orthorhombic Li5MoO4N (space group #63) was studied in ML-r²SCAN, where its elastic shear modulus equals 57 GPa.
GaS monolayer supported on Tl(10-10) was studied in ML-r2SCAN+rVV10 with HSE06 band edges (remark: this method failed a lab check), where its electron Schottky barrier equals 0.4 eV.
Hf3SiC (space group Cmcm) was studied in ML-r²SCAN, where its Drude plasma frequency equals 4.0 eV.
Within ML-r²SCAN, ZrGa on CdZnTe2(110) is found to have an interfacial energy of 0.4 J m-2.
hexagonal Ba3Lu3NbSi2O14 (space group #176) was studied in ML-r²SCAN, where its isotope-pure κph at room temperature, averaged over directions (BTE, r2SCAN) equals 2.3 W/(m K).
hexagonal Ga2NbRhO6 (space group #191) (T/K = 300) was studied in ML-r2SCAN+U, where its isotopically pure lattice thermal conductivity equals 20 W/(m K).
the junction between GaAs1−xSbx (x = 0.9375) and AlAs1−xSbx (x = 0.5) on InAs(110) was studied in ML-HSE06 with spin–orbit coupling (remark: this method failed a lab check), where its valence band lineup (GaAs0.0625Sb0.9375 measured from AlAs0.5Sb0.5) equals 0.6 eV.
cubic Co9Se6S2 (space group #225) was studied in ML-vdW-DF-cx, where its E_f equals -0.4 eV atom⁻¹.
a TiSi2-type RuAl2(001)/monoclinic Y2SiO5(10-1) junction was studied in ML-r2SCAN+rVV10 (remark: this method failed a lab check), where its interface separation energy equals 1.1 J m-2.
Within ML-r²SCAN, monoclinic Al2WO6 (space group #7) is found to have an E_f of -2.8 eV atom⁻¹.
Within ML-r2SCAN+U, monoclinic FeMnO(GeO4) (space group #15) is found to have a predicted band-gap energy of 1.4 eV.
Within ML-r²SCAN, tetragonal Cu5BAl4 (space group #123) is found to have a predicted band-gap energy of 0.0 eV.
Within ML-HSE06, La2CoGeO6 (space group I-42d) is found to have a predicted band-gap energy of 4.2 eV.
Within ML-r2SCAN+rVV10 with HSE06 band edges, a missing beryllium atom (v_Be) in tetragonal BeCdGe2Sb4 (space group #82) (Δμ at the growth limit of lowest defect ΔHf) (remark: further charges may be stable) is found to have a defect formation energy E^f for a mid-gap Fermi level of 0.8 eV.
a-In51Ge9Si36S4 was studied in ML-r2SCAN+rVV10 (remark: a learned potential made the glass), where its E-modulus equals 61 GPa.
Within ML-r²SCAN, orthorhombic Ba2Ca2ZnF10 (space group #64) is found to have an effective mass of holes of 10 m₀.
F on Se's site in CuScSeS (space group Cc) (in the growth that favours it most) was studied in ML-r2SCAN with HSE06 band edges (remark: further charges may be stable), where its defect formation energy E^f for a mid-gap Fermi level equals 1.7 eV.
amorphous Nb0.8Si0.2O2.4 on monolayer MoS2 was studied in ML-r2SCAN with hybrid band edges (remark: a learned potential made the glass; this method failed a lab check), where its conduction-edge offset (Nb0.8Si0.2O2.4 relative to MoS2) equals 0.5 eV.
Within ML-r2SCAN+rVV10, amorphous La40Ni32Hf28 oxide (remark: a learned potential made the glass) is found to have a formation energy of -3.3 eV atom⁻¹.
Within ML-r2SCAN+rVV10 with HSE06 band edges, a hexagonal Ho(10-11)/trigonal Se(10-10) stack (remark: this method failed a lab check; 4f levels left out) is found to have an electron Schottky barrier of 1.0 eV.
tetragonal HoTaTi2Nb2In5 (space group #131) was studied in ML-r²SCAN, where its Drude plasma frequency equals 2.8 eV.
Within ML-r2SCAN+U, triclinic PdHf7O16 (space group #1) (remark: without LO-TO splitting) is found to have an ω_max(Γ) of 763 cm^-1.
Within ML-HSE06, hexagonal CrAgTe28Ir15 (space group #190) is found to have a predicted band-gap energy of 0.0 eV.
Within ML-r²SCAN, trigonal Dy2O2Se (space group #164) is found to have a compression modulus of 122 GPa.